the NbSe$_2$/1L WS$_2$ contact was studied in ML-r2SCAN+rVV10 with HSE06 band edges (remark: this method failed a lab check), where its Φ$_{Bn}$ equals 1.7 eV.
amorphous La$_{0.53}$Ti$_{0.32}$Nb$_{0.15}$O$_{1.81}$ was studied in ML-r2SCAN+rVV10 (remark: a learned potential made the glass), where its E-modulus equals 89 GPa.
Pd$_5$Rh$_2$Ga$_2$ (C2/m) was studied in ML-DFT-r2SCAN, where its heat of formation equals -0.3 eV per atom.
The (211) facet of antiperovskite Ti$_3$TlC was studied in ML-DFT-r2SCAN, where its E$_{surf}$ equals 2.3 J m-2.
The (120) facet of Cs$_2$ZnPo$_2$ (Ibam) was studied in ML-r2SCAN+rVV10, where its E$_{surf}$ equals 0.2 J m-2.
amorphous Te81Al19 oxynitride with 27% N was studied in an ML model of a learned potential, where its mass per unit volume equals 4.5 g cm⁻³.
Li$_2$CoNiAs$_2$O$_8$ (C2/c) was studied in ML-r2SCAN+U and HSE06, where its ε$_s$ equals 8.
Within ML-DFT-HSE06, BaSr$_2$Po$_3$ (P$\bar{3}$m1) is found to have a predicted E$_{gap}$ of 2.1 eV.
Within ML-DFT-r2SCAN, Se dissolved in Ti at 400 K is found to have a grain boundary segregation free energy of -0.6 eV.
Within ML-r2SCAN with HSE06 band edges, interstitial O in Ba2SrHf3O9 (Pnma) (remark: further charges may be stable) is found to have a (+1/0) charge transition level above the VBM of 0.7 eV.
Within ML-DFT-HSE06, CaPdF$_4$ (I4/mcm) is found to have a predicted E$_{gap}$ of 3.6 eV.
Ba$_2$LuSbO$_6$ (Fm$\bar{3}$m) was studied in ML-PBE0, where its electronic part of the relative permittivity (ε$_{el}$) equals 3.8.
K$_8$Be$_6$Zn$_2$MoO$_{15}$ (C2) was studied in ML-DFT-r2SCAN, where its electronic part of the relative permittivity (ε$_{el}$) equals 2.9.
a stack of two NiTiS$_4$ monolayers was studied in ML-r2SCAN+rVV10 (remark: this method failed a lab check), where its interlayer separation energy equals 0.35 J m-2.
Within ML-DFT-r2SCAN, amorphous Zr39Si34Al27 oxide (remark: a learned potential made the glass) is found to have a low-frequency dielectric constant of 11.
Within ML-r2SCAN+rVV10, amorphous In79Mg14Al7 oxide (remark: a learned potential made the glass) is found to have a formation energy relative to the pure elements of -2.0 eV per atom.